amorphous Al1O1.09N0.27 on monolayer WS2 by ML-r2SCAN with hybrid band edges (remark: a learned potential made the glass; this method failed a lab check) → electron injection barrier 1.6 eV
Ho0.8Si0.2O0.97N0.42 deposited on 3C-SiC by ML-r2SCAN with hybrid band edges (remark: a learned potential made the glass; this method failed a lab check; 4f levels left out) → electron injection barrier 2.3 eV
La0.7Ti0.3O1.41N0.16 deposited on 4H-SiC by ML-r2SCAN with hybrid band edges (remark: a learned potential made the glass; this method failed a lab check) → electron injection barrier 0.2 eV
Zn0.9Hf0.1O1.1 deposited on monolayer MoS2 by ML-r2SCAN with hybrid band edges (remark: a learned potential made the glass; this method failed a lab check) → electron injection barrier 0.8 eV
amorphous Sn0.8Be0.2O1.8 on GaN by ML-r2SCAN with hybrid band edges (remark: a learned potential made the glass; this method failed a lab check) → electron injection barrier -0.9 eV
Sc0.6Tb0.4O1.5 deposited on 4H-SiC by ML-r2SCAN with hybrid band edges (remark: a learned potential made the glass; this method failed a lab check; 4f levels left out) → electron injection barrier 0.3 eV
Al0.8Ba0.2O1.4 deposited on monolayer MoTe2 by ML-r2SCAN with hybrid band edges (remark: a learned potential made the glass; this method failed a lab check) → electron injection barrier 2.3 eV
Ti2Y2O7 deposited on InAlAs2 by ML-r2SCAN with hybrid band edges (remark: a learned potential made the glass; this method failed a lab check) → electron injection barrier 1.1 eV